Estimates, from a fitted model

# ML-estimated thermal conductivity k [W/(m K)]; ML-estimated fusion temperature [kelvins]; ML-estimated polycrystalline Young's modulus [GPa]; ML-estimated formation enthalpy [eV/atom]; ML-estimated characteristic Debye temperature [K]
Y$_{0.9}$La$_{0.1}$VO$_{4}$: 8.0 2000 131 -3.19 460
Li$_{2}$MgS$_{2}$: 5.5 1500 81 -1.59 490
Al$_{0.66}$B$_{0.34}$N: 22 2000 364 -1.44 1000
I3LiRb2: 0.72 760 15.5 -1.61 120
Zr$_{1.12}$Ir$_{0.98}$Sb$_{0.882}$Sn$_{0.018}$: 7.9 2100 181 -1.01 290
BiCaSeO: 3.4 1300 59 -1.72 200
BaCaBiS3F: 0.8 1400 62 -2.02 240
Co$_{2}$K$_{15}$Cs$_{7}$Se$_{13}$: 0.71 990 19.9 -1.21 150
EuTaSb: 4.3 1900 87 -0.70 190
Cs4KAsPd2Cl18: 0.64 560 13.3 -1.34 130
In$_{2}$GeCdSe$_{6}$: 1.0 1100 42.0 -0.58 190
NaK$_{2}$Br$_{3}$: 1.7 890 21.8 -1.98 180
ZrSF: 6.9 1600 117 -2.67 360
Zn2SiS3.98Te0.02: 2.7 1400 72 -0.96 330
InCs$_{5}$S$_{4}$: 0.59 1100 18.9 -1.31 130
RuTa$_{2}$O$_{7}$ (P2$_{1}$/c, No. 14): 4.7 1800 228 -2.48 450